Learned estimates of DFT results for real and hypothetical materials (not calculations)

Within ML-DD-RSH-CAM, La on Cd's site in AgCuCdSiTe4 in I-4 (remark: further charges may be stable) is found to have an E(0/+1) - E_VBM of 1.25 eV.
Within ML-r²SCAN, the Mo3Si/CdZnTe2(110) interface is found to have an energy per unit interface area of 1.73 J/m².
Within ML-r2SCAN+rVV10 with HSE06 band edges, the TaC(100)/monolayer WSi2N4 junction (remark: this method failed a lab check) is found to have a φBn of 0.39 eV.
A P antisite on the O site (P_O) in LaZnPO in P4/nmm, no. 129 (under the most favorable growth conditions for the defect) was studied in ML-r2SCAN with HSE06 band edges (remark: further charges may be stable), where its formation energy ΔEf with the Fermi level at the center of the bandgap equals 3.71 eV.
amorphous La65Y24Al11 oxynitride with 48% N was studied in ML-r2SCAN+rVV10 (remark: a learned potential made the glass), where its density equals 5.70 g/cm3.
Within ML-r2SCAN+rVV10, amorphous Te27S73 (remark: a learned potential made the glass) is found to have a density of 3.31 g/cm3.
Within ML-r2SCAN+rVV10, CsPrMnTe3 in Cmcm, no. 63 (remark: 4f levels left out) is found to have an estimated electronic band gap of 1.66 eV.
a-ZrNbOx (Zr:Nb = 54:46) was studied in ML-r2SCAN+rVV10 (remark: a learned potential made the glass), where its Young modulus equals 107 GPa.
Within ML-r2SCAN+rVV10, amorphous Ga/Zn-doped In2O3 (9 cation % Ga and 7 cation % Zn) (remark: a learned potential made the glass) is found to have a density of 6.71 g/cm3.
Within ML-r2SCAN+rVV10, a-As–H (59 at.% As and 41 at.% H, 1.769 g/cc) (remark: a learned potential made the glass) is found to have a Young modulus of 29.8 GPa.
Pnma LaScO3(100) on I4_1/amd TiO2(112) was studied in ML-r2SCAN+rVV10 with HSE06 band edges, where its ΔEv (LaScO3 relative to TiO2) equals 0.04 eV.
Within ML-r²SCAN, BaAu3Sb in Cmcm, no. 63 is found to have a free-carrier plasma frequency of 3.41 eV.
the Gd/3C-SiC(110) interface was studied in ML-r2SCAN with HSE06 band edges (remark: this method failed a lab check; 4f levels left out), where its φBn equals 0.66 eV.
Nb2Ni3Si Laves phase(10-12) surface was studied in ML-r²SCAN, where its specific surface energy equals 2.60 J/m².
amorphous Co72Ta19Zr9 was studied in ML-r²SCAN (remark: a learned potential made the glass), where its density equals 10.80 g/cm3.
SrBa3Cu2(10-10) surface in P6/mmm, no. 191 was studied in ML-r²SCAN, where its vacuum work function equals 2.34 eV.
Within ML-r²SCAN, Re3Mo on amorphous ZrO2 with 7 O/nm² between them (remark: a learned potential made the glass) is found to have an ideal work of separation with unrelaxed surfaces of 2.74 J/m².
Within ML-r2SCAN+rVV10, a-La-Hf-O-N (cation ratio La:Hf = 59:41, N/(N+O) = 0.1) (remark: a learned potential made the glass) is found to have a density of 7.45 g/cm3.
Within ML-r²SCAN, Ti4Mn3Pt in Pmm2, no. 25 is found to have a free-carrier plasma frequency of 2.93 eV.
Within an ML model of a dielectric-dependent hybrid with spin–orbit coupling, the interface of BaSnO3 with NaSbO3, pseudomorphic on SrTiO3(001) (remark: this method failed a lab check) is found to have a ΔEv (BaSnO3 relative to NaSbO3) of 0.27 eV.
Within ML-r²SCAN, the SbNb/Al2O3 interface (remark: a learned potential made the glass; this method failed a lab check) is found to have an effective work function of 4.64 eV.
ScHS in P-6m2, no. 187 was studied in ML-r²SCAN, where its CBM effective mass equals 0.48 m₀.
the Sc5Pb3/GaN(000-1) interface was studied in ML-r2SCAN with HSE06 band edges (remark: this method failed a lab check), where its φBn equals 0.28 eV.
Within ML-r2SCAN+U, MgCoO2(001) surface in I4_1/amd, no. 141 is found to have an ionization potential (IP) of 4.42 eV.